Neural-network predictions for possibly hypothetical materials (not first-principles results):

Formula  Method  Remark  ε(0)
amorphous Hf54Zr23Co23 oxide  ML-DFT (r2SCAN)  a learned potential made the glass  19.8
glassy 75.8SiO2·18La2O3·6.2Ta2O5  ML-DFT (r2SCAN)  a learned potential made the glass  10.1